## ZrMn3As2Ru2 in I4/mmm
ML-DFT-PBEsol results
electron-phonon resistivity at 300 K: 105 μΩ-cm

## ScPd₃ in Pm3̄m, cubic
ML-DFT (r2SCAN) results
electron-phonon resistivity at 300 K: 10.5 μΩ-cm

## ScInZr₂N₂ in P6₃/mmc, hexagonal
ML-DFT-PBEsol results
electron-phonon resistivity at 300 K: 32.8 μΩ-cm

## K₆ZnP₅ in Pmmn, orthorhombic
ML-DFT-PBEsol results
electron-phonon resistivity at 300 K: 102 μΩ-cm